Neither calculated nor measured, every value below is a machine-learned model's estimate of what the named method would find. Some random noise has been added.

In the ML-estimated HSE06 description of the Sb2Ge2V complex in Si (Fd-3m) (remark: all defects neutral), the total cluster binding energy is 4.33 eV.
Method: ML-estimated HSE06; property: neutral binding energy (referenced to the two isolated neutral defects, positive if pairing is favoured); structure: SiGe, ordered as zinc blende (the real alloy is random) containing Fe on the Si sublattice and Ag substituting for Si as nearest neighbours; value: 0.4 eV.
In the ML-estimated HSE06 description of the first-neighbour pair formed by the H_Ge substitutional defect and Mn at a site normally held by Ge in Ge (Fd-3m), the binding energy (energy released when two neutral defects form a neutral pair) is about 1.2 eV.
Evaluating the defect-defect binding energy for the Zn_i defect and Hf substituting for Ge on neighbouring sites in SiGe, ordered as zinc blende (the real alloy is random) (remark: all defects neutral) with ML-estimated HSE06 gives about 1.7 eV.
ML-estimated HSE06 puts the defect-defect binding energy for a pair of adjacent defects in silicon comprising Be occupying one Si site and one Mo atom in an interstitial position (remark: all defects neutral) at 2.37 eV.
For the interstitial detachment energy (cost of moving the added interstitial far from the cluster, all species neutral) of the defect in silicon made by adding Hf at an interstitial site to a vacancy with two N on neighbouring lattice sites, ML-estimated HSE06 yields about 3.7 eV.
For the first-neighbour pair formed by the Sb-on-Ge substitution and In at a site normally held by Ge in SiGe, ordered as zinc blende (the real alloy is random), ML-estimated HSE06 gives the pairing energy (isolated neutral defects minus neutral pair, positive if bound) as 1.39 eV.
Checked the ML-estimated HSE06 interstitial detachment energy (cost of moving the added interstitial far from the cluster, all species neutral) for Si (Fd-3m) containing an extra Pd atom between lattice sites attached to the vacancy-centred GaV cluster and got about 4.05 eV.
